Sb(01-12)/ML ZrSe2
functional: ML-r²SCAN+rVV10
unrelaxed work of separation W_sep: 0.4 J/m²